# Neural-network predictions for possibly hypothetical materials (not simulated directly)

Calculations on I4/mmm VNi3(112) on P-4m2 AlGaAs2(100) [zincblende (110)] with ML-r²SCAN+rVV10 with HSE06 band edges (remark: this method failed a lab check) yield a Schottky barrier Φ_n of 0.71 eV.
With ML-r²SCAN+rVV10 with HSE06 band edges, we obtain for P42/mnm MoO2(001) on R-3m Bi2Se3(0001) (remark: this method failed a lab check) a Schottky barrier Φ_n of -0.95 eV.
Calculations on the TaN(101̄1) [P6̄2m]/cubic Cu₃NbS₄(110) interface with ML-r²SCAN+rVV10 with HSE06 band edges (remark: this method failed a lab check) yield a Schottky barrier Φ_n of 0.96 eV.
Calculations on P6/mmm LaCu2(10-11) on F-43m BeS(110) with ML-r²SCAN+rVV10 with HSE06 band edges (remark: this method failed a lab check) yield a Schottky barrier Φ_n of 1.32 eV.
Calculations on R-3m Bi3Se4(0001) on Pnma Ca2Sn(100) with ML-r²SCAN+rVV10 with HSE06 band edges (remark: this method failed a lab check) yield a Schottky barrier Φ_n of 0.57 eV.
Calculations on the hexagonal LaCu₂(0001)/orthorhombic SrCaGe(100) interface with ML-r²SCAN+rVV10 with HSE06 band edges (remark: this method failed a lab check) yield a Schottky barrier Φ_n of 0.49 eV.
Calculations on the trigonal Sc₂C(101̄0)/rhombohedral KErS₂(101̄4) interface with ML-r²SCAN+rVV10 with HSE06 band edges (remark: this method failed a lab check; 4f levels left out) yield a Schottky barrier Φ_n of 0.32 eV.
With ML-r²SCAN+rVV10 with HSE06 band edges, we obtain for the orthorhombic SrRuO₃(010)/rhombohedral Ga₂O₃(011̄2) interface (remark: this method failed a lab check) a Schottky barrier Φ_n of 1.65 eV.
Calculations on the cubic BaMoO₃(110)/2H-AgAlO₂(101̄0) interface with ML-r²SCAN+rVV10 with HSE06 band edges (remark: this method failed a lab check) yield a Schottky barrier Φ_n of 0.66 eV.
With ML-r²SCAN+rVV10 with HSE06 band edges, we obtain for the cubic ZrIr₃(111)/trigonal AlPO₄(0001) interface (remark: this method failed a lab check) a Schottky barrier Φ_n of 3.13 eV.
Calculations on the monoclinic NbAs₂(001)/tetragonal Ca₃BN₃(100) interface with ML-r²SCAN+rVV10 with HSE06 band edges (remark: this method failed a lab check) yield a Schottky barrier Φ_n of 0.52 eV.
With ML-r²SCAN+rVV10 with HSE06 band edges, we obtain for the hexagonal AuSn(101̄1)/rhombohedral Sb₂TeSe₂(0001) interface (remark: this method failed a lab check) a Schottky barrier Φ_n of -0.19 eV.
With ML-r²SCAN+rVV10 with HSE06 band edges, we obtain for Im-3m Cr(100) on I-42m Cu2CdGeTe4(110) (remark: this method failed a lab check) a Schottky barrier Φ_n of 0.29 eV.
Calculations on the tetragonal Zr₂Ni(101)/hexagonal InN(101̄0) interface with ML-r²SCAN+rVV10 with HSE06 band edges (remark: this method failed a lab check) yield a Schottky barrier Φ_n of -0.85 eV.
With ML-r²SCAN+rVV10 with HSE06 band edges, we obtain for the hexagonal Ru(0001)/TiSi2-type RuAl₂(001) interface (remark: this method failed a lab check) a Schottky barrier Φ_n of 0.83 eV.
With ML-r²SCAN+rVV10 with HSE06 band edges, we obtain for P63/mmc Tb(0001) on P42/m La2Pd2O5(100) (remark: this method failed a lab check; 4f levels left out) a Schottky barrier Φ_n of 0.66 eV.
With ML-r²SCAN+rVV10 with HSE06 band edges, we obtain for the CaCu5-type YCo₅(101̄0)/trigonal Ho₂O₂Se(0001) interface (remark: this method failed a lab check; 4f levels left out) a Schottky barrier Φ_n of 1.21 eV.
Calculations on the cubic YPt₃(100)/zinc-blende ZnTe(100) interface with ML-r²SCAN+rVV10 with HSE06 band edges (remark: this method failed a lab check) yield a Schottky barrier Φ_n of 1.61 eV.
Calculations on the cubic LaSb(100)/cubic GeS(100) interface with ML-r²SCAN+rVV10 with HSE06 band edges (remark: this method failed a lab check) yield a Schottky barrier Φ_n of 0.55 eV.
Calculations on Pm-3m ScAl3(110) on I4/mmm Ba4As2O(001) with ML-r²SCAN+rVV10 with HSE06 band edges (remark: this method failed a lab check) yield a Schottky barrier Φ_n of 0.03 eV.
With ML-r²SCAN+rVV10 with HSE06 band edges, we obtain for the orthorhombic PtSi(011)/fluorite CaF₂(111) interface, coincidence cell 3 (remark: this method failed a lab check) a Schottky barrier Φ_n of 3.27 eV.
Calculations on the cubic FeCo(110)/tetragonal InGaSb₂(100) [zincblende (110)] interface with ML-r²SCAN+rVV10 with HSE06 band edges (remark: this method failed a lab check) yield a Schottky barrier Φ_n of -0.21 eV.
With ML-r²SCAN+rVV10 with HSE06 band edges, we obtain for the fcc Ag(100)/orthorhombic GeS(100) interface (remark: this method failed a lab check) a Schottky barrier Φ_n of 0.65 eV.
With ML-r²SCAN+rVV10 with HSE06 band edges, we obtain for the A15 Nb₃Au(100)/cubic ZrOS(100) interface (remark: this method failed a lab check) a Schottky barrier Φ_n of 0.73 eV.